ML estimates for known or invented materials:

At the ML-r2SCAN meta-GGA level, Cs2Zr(BO3)2 (R-3m) (remark: without LO-TO splitting) shows a top zone-centre optical mode of 1278 cm^-1. At the ML-r²SCAN+U level, La2CrNbO7 (lanthanum chromium niobium oxide) (Imma) (remark: without LO-TO splitting) shows a top zone-centre optical mode of 782 cm^-1. At the ML-r2SCAN meta-GGA level, Ba2CdWO6 (P21/c) (remark: without LO-TO splitting) shows a top zone-centre optical mode of 822 cm^-1. At the ML-r²SCAN+rVV10 level, HgW2Se2S2 (P-3m1) (remark: without LO-TO splitting) shows a top zone-centre optical mode of 427 cm^-1. At the ML-r2SCAN meta-GGA level, Cu3Hg intermetallic (P4/mmm) (remark: without LO-TO splitting) shows a top zone-centre optical mode of 210 cm^-1. At the ML-r²SCANh level, ReSnSbO6 (C2/c) (remark: without LO-TO splitting) shows a top zone-centre optical mode of 806 cm^-1. At the ML-r2SCAN meta-GGA level, Ba2CaO3 (Fddd) (remark: without LO-TO splitting) shows a top zone-centre optical mode of 431 cm^-1. At the ML-r2SCAN meta-GGA level, TaNbRu6O12 (tantalum niobium ruthenium oxide) (Ama2) (remark: without LO-TO splitting) shows a top zone-centre optical mode of 748 cm^-1. According to ML-r²SCAN+rVV10, MgMn2Sb2 (magnesium manganese antimonide) (P-3m1) (remark: without LO-TO splitting) has a top zone-centre optical mode of 222 cm^-1. According to ML-r2SCAN meta-GGA, SrLaScZrO6 (Pmc21) (remark: without LO-TO splitting) has a top zone-centre optical mode of 741 cm^-1. At the ML-r2SCAN meta-GGA level, C4H2ON3ClF6 (C2) (remark: without LO-TO splitting) shows a top zone-centre optical mode of 3087 cm^-1. At the ML-r²SCAN+U level, Fe3TaO7 (iron tantalum oxide) (C2/m) (remark: without LO-TO splitting) shows a top zone-centre optical mode of 859 cm^-1. At the ML-r2SCAN meta-GGA level, Gd8Cr7O24 (gadolinium chromium oxide) (P-1) (remark: without LO-TO splitting) shows a top zone-centre optical mode of 709 cm^-1. At the ML-r2SCAN meta-GGA level, GaAs3O6 (R-3) (remark: without LO-TO splitting) shows a top zone-centre optical mode of 828 cm^-1. According to ML-r²SCAN+rVV10, Rb2S3 (Cmc21) (remark: without LO-TO splitting) has a top zone-centre optical mode of 467 cm^-1. At the ML-r²SCAN+rVV10 level, U(PO4)F2 (Pmmn) (remark: without LO-TO splitting) shows a top zone-centre optical mode of 1163 cm^-1.